These calculated values have been blurred a little, so none is exact

HfO2 (Pca21), 1NN complex of a single Ta atom replacing Hf with the N_O substitutional defect | approximate HSE06 | distance of the 0/-1 level below the conduction band 1.6 eV
monoclinic ZrO2, substitutional Si on the Zr site as a nearest neighbour of Cl substituting for O | approximate HSE06 (remark: Cl_O–Si_Zr(+5) can rearrange into a lower defect; Cl_O–Si_Zr(+5) may not be converged; the host may rearrange around Cl_O–Si_Zr(+3); the host may rearrange around Cl_O–Si_Zr(+5)) | energy of the +5/+3 transition below the conduction band bottom 4.74 eV